Note: every value here is a machine-learned estimate of the named method's result; none was calculated or measured. Some random noise has been added.

When a Fe–Na defect pair (Fe_i–Na_Ge) in α-germanium is treated with ML-DFT-HSE06, the binding energy (energy cost of separating the pair) for neutral defects is 2.2 eV.
For a system consisting of the rhenium–carbon complex (Re_Ge–C_i) in diamond-cubic Ge, the ML-DFT-HSE06 association energy for neutral pair from neutral constituents (energy released on pairing) is 2.6 eV.
Based on ML-DFT-HSE06, the pairing energy for neutral pair from neutral constituents (isolated defects minus complex) for the Ni_Si–As_Si pair in elemental silicon is estimated at 1.8 eV.
The pair binding energy (isolated defects minus complex) for neutral pair from neutral constituents obtained with ML-DFT-HSE06 for Au incorporated on the Si sublattice complexed with a Na interstitial in zinc-blende SiGe (an ordered alloy) is about 1.2 eV.
ML-DFT-HSE06 complex binding energy (neutral defects, > 0 is attractive) for Al on Si's site next to interstitial F in zinc-blende SiGe (F-43m, an ordered alloy): about 1.3 eV.
What does ML-DFT-HSE06 give for the E$_{bind}$ (neutral defects, energy cost of separating the pair) of Na on Si's site next to interstitial Au in diamond cubic Si (Fd-3m)? 3.4 eV.
The short answer is that the ML-DFT-HSE06 incremental binding energy (separate cluster and interstitial minus the combined complex, all neutral) for a monovacancy with four P substituted in its first shell in germanium (Ge) with an extra Zn atom between lattice sites attached is 3.9 eV.
In the case of a Ca dopant on a Ge site next to a Zn interstitial (Ca_Ge–Znᵢ) in zinc blende SiGe (an ordered alloy), the binding energy for neutral pair from neutral constituents (positive if bound) from ML-DFT-HSE06 is 2.9 eV.
The ML-DFT-HSE06 data give the pair binding energy for neutral defects (isolated defects minus complex) for O on Si's site next to interstitial Ni in diamond cubic Si (Fd-3m) as about 1.53 eV.
With the ML-DFT-HSE06 functional, the stepwise interstitial binding energy for the vacancy-dopant cluster Mg3V in diamond-cubic germanium with the Pd interstitial attached (remark: all defects neutral) works out to 1.8 eV.
If ML-DFT-HSE06 is used for a single F interstitial attached to a single Al4V defect in diamond-cubic Ge (Fd-3m), the resulting incremental binding energy (separate cluster and interstitial minus the combined complex, all neutral) is 3.03 eV.
